Crystal & Space group & Functional & Drude plasma frequency [eV] \\
\hline
Ba2IrPtAl4 & Amm2, #38 & ML-r2SCAN & 3.6 \\